a-Si0.5Ho0.5O1.27N0.32/Si3Ge gate stack by ML-r2SCAN with hybrid band edges (remark: a learned potential made the glass; this method failed a lab check; 4f levels left out) -> electron injection barrier 2.20 eV
cubic Mg2Sn(111)/tetragonal CdSiAs2(110) interface by ML-r2SCAN+rVV10 with HSE06 band edges -> valence-band edge of the film above that of the substrate 0.74 eV
Ce3ZnAlS7 (cerium zinc aluminum sulfide) (P6_3), 300 K by ML-r²SCAN -> phonon thermal conductivity of the isotopically pure crystal 1.57 W m⁻¹ K⁻¹
CsNa3In4Te8 (cesium sodium indium telluride) (Cc), (010) facet by ML-r2SCAN+rVV10 -> γ_surf 0.35 J/m2
amorphous Si79Ta21 oxynitride with 28% N by ML-r²SCAN (remark: a learned potential made the glass) -> predicted E_g including tail states 2.46 eV
Sn2WF8 (tin tungsten fluoride) (C2/m), 300 K by ML-r2SCAN+U -> phonon thermal conductivity of the isotopically pure crystal 0.98 W m⁻¹ K⁻¹
GaAl2P3 (gallium aluminum phosphide) (Cc), Ge_P center by ML-r2SCAN with HSE06 band edges (remark: further charges may be stable) -> ε(0/-) − E_v 0.70 eV
AlxGa1−xAs (x = 0.125)/ZnSe1−xTex (x = 0.1875) (substrate: GaAs(001)) by ML-HSE06 + spin-orbit coupling (remark: this method failed a lab check) -> valence-band edge of the first layer above that of the second layer 0.49 eV
Cs2K12Rb4O3 (cesium potassium rubidium oxide) (Amm2) by ML-r²SCAN -> predicted E_g 0.00 eV
Ba2ThS6 (barium thorium sulfide) (P4_2/nmc), (001) facet by ML-r2SCAN+rVV10 -> E_vac − E_VBM 5.42 eV
C14H14CdCl2N2O (P-1) by ML-r2SCAN+rVV10 -> effective mass of electrons 6.7 m_e
Mo3Te4 (molybdenum telluride) (R-3), (3-1-24) facet by ML-r²SCAN -> energy of oxygen adsorption with the regularized-restored SCAN (r²SCAN) functional 0.67 eV